Rough figures, taken from calculations and perturbed at random

Calculations on C on the O sublattice adjacent to the N_O substitutional defect in β-Ga2O3 with approximate HSE06 (remark: the host may rearrange around C_O(+2)) yield a binding energy of the complex formed via C_O(+2) + N_O(-1) → C_O–N_O(+1) of 3.11 eV.
Calculations on Be on C's site next to Be on C's site in diamond with approximate HSE06 yield a fixed-charge binding energy for Be_C(-1) + Be_C(-1) → Be_C–Be_C(-2) of 2.08 eV.
With approximate HSE06, we obtain for the 1NN complex of N on the O sublattice with one Mg atom in place of a host Al atom in rhombohedral LaAlO3 (space group R-3c) (remark: Mg_Al–N_O(+1) has rearranged away from the named sites; the host may rearrange around Mg_Al–N_O(+1); the host may rearrange around N_O(+2)) a pair binding energy (Mg_Al(-1) + N_O(+2) → Mg_Al–N_O(+1)) of 0.78 eV.
With approximate HSE06, we obtain for a nearest-neighbor pair of lithium at a beryllium site and boron at a beryllium site in wurtzite BeO (remark: B_Be–Li_Be(-6) can rearrange into a lower defect; some electrons of B_Be–Li_Be(-6) may be the host's own; B_Be–Li_Be(-6) may not be converged; B_Be(-4) can rearrange into a lower defect; B_Be(-4) may not be converged) a complex binding energy for total charge -6 of -2.29 eV.
Calculations on substitutional Al on the Zr site immediately neighbouring substitutional Ti on the Hf site in Hf0.5Zr0.5O2 in hafnia's polar orthorhombic form, with Hf and Zr in alternate (001) planes with approximate HSE06 yield a stabilization energy of the pair in Al_Zr(-1) + Ti_Hf(0) → Al_Zr–Ti_Hf(-1) of 0.44 eV.
Calculations on a single As atom replacing Si and the N interstitial side by side in 4H-SiC with approximate HSE06 (remark: N_i can rearrange into a lower defect) yield a pair binding energy at total charge +1 of -0.31 eV.
Calculations on Sr on Hf's site next to Y on Hf's site in m-HfO2 with approximate HSE06 (remark: the host may rearrange around Sr_Hf–Y_Hf(0); the host may rearrange around Sr_Hf(0)) yield a binding energy of the neutral pair of 0.89 eV.
With approximate HSE06, we obtain for the nearest-neighbour configuration of the Be_Ga substitutional defect and Fe substituting for Ga in wurtzite GaN a binding energy (positive if they attract) (Fermi level at the valence band's top) of -0.02 eV.
Calculations on a complex of S in place of one N atom and a V_Al vacancy in wurtzite AlN with approximate HSE06 (remark: S_N–v_Al can rearrange into a lower defect; v_Al can rearrange into a lower defect) yield an association energy for S_N(+1) + v_Al(0) → S_N–v_Al(+1) of 1.93 eV.
With approximate HSE06, we obtain for the Si_In-V_Ga pair in In0.5Ga0.5As, with In and Ga in alternate (001) planes (the real alloy is mostly random) (remark: Si_In–v_Ga(0) may not be converged; Si_In–v_Ga can rearrange into a lower defect; v_Ga can rearrange into a lower defect) a pair binding energy at total charge 0 of 0.47 eV.
Calculations on C in place of one Si atom paired with a vacancy on the Si site in beta-Si3N4 with approximate HSE06 (remark: C_Si–v_Si can rearrange into a lower defect; v_Si can rearrange into a lower defect) yield a charge-neutral pair binding energy of 2.27 eV.
Calculations on a H_i interstitial beside the oxygen vacancy in alpha-quartz GeO2 (space group P3121) with approximate HSE06 (remark: the host may rearrange around H_i(-1)) yield a binding energy (Fermi level at the conduction band's bottom) of 0.5 eV.